Learned estimates of DFT results

AlIrO3 (11-20) surface (R3c, no. 161) / ML-DFT-r2SCAN / ionization potential (IP) 5.51 eV
β-(AlxGa1−x)2O3 (x = 0.625)/β-Ga2O3, coherently strained to (−201)-oriented β-Al0.75In0.5Ga0.75O3 / an ML model of a dielectric-dependent hybrid + spin-orbit coupling (remark: this method failed a lab check) / valence-band offset (first layer minus the second layer) -0.24 eV
LiZr4Ni2N3 (Cmc21, no. 36) / ML-DFT-r2SCAN / plasma frequency ω_p 2.70 eV
film of a-Si0.8Zn0.2O1.8 on ML WSe2 / ML-r2SCAN with hybrid band edges (remark: a learned potential made the glass; this method failed a lab check) / conduction-band offset (insulator minus the semiconductor) 1.47 eV
K3AlTe3 (P21/c, no. 14) / ML-DFT-r2SCAN / E_f -1.12 eV atom⁻¹
amorphous Zr43Hf38La19 oxide / ML-r2SCAN+rVV10 (remark: a learned potential made the glass) / energy of formation ΔE_f -3.73 eV atom⁻¹
a-Ga2O3-SnO2-ZnO (15.5 mol% SnO2 and 12.1 mol% ZnO, balance Ga2O3) / ML-DFT-r2SCAN (remark: a learned potential made the glass) / static dielectric constant 11.7
ordered SrSi0.5Sn1.5S5 (110) surface (Cmc21, no. 36), from the bulk band edges / ML-DFT-r2SCAN / ionization potential (IP) 6.43 eV
amorphous Al0.5Tm0.5O0.91N0.39 on GaN / ML-r2SCAN with hybrid band edges (remark: a learned potential made the glass; this method failed a lab check; 4f levels left out) / conduction-band offset (insulator minus the semiconductor) 1.41 eV
Sr2Pd3Ge5 (Ibam, no. 72) / ML-DFT-r2SCAN / plasma frequency ω_p 3.54 eV
Y4LaSb5 (I4/m, no. 87) / ML-DFT-r2SCAN / intraband plasma energy at the r2SCAN level 1.82 eV
InP/InAs1−xPx (x = 0.5), coherently strained to (001)-oriented CdS / ML-HSE06 + spin-orbit coupling (remark: this method failed a lab check) / conduction-band offset (second layer minus the first layer) -0.23 eV
CuGaSiTe4 (I-4, no. 82) / ML-r2SCAN+rVV10 / effective mass of electrons 0.46 m₀
Mo3Ga(110) (Pm-3n)/InP(110) (F-43m) / ML-r2SCAN+rVV10 (remark: this method failed a lab check) / ideal work of separation 3.38 J/m^2
a-Ta2O5-TiO2-GeO2 (35.1 mol% Ta2O5 and 28.4 mol% GeO2, balance TiO2) / ML-DFT-r2SCAN (remark: a learned potential made the glass) / static dielectric constant 16.8
TiFe24Zn7 (Cm, no. 8) / ML-DFT-r2SCAN / plasma frequency ω_p 3.85 eV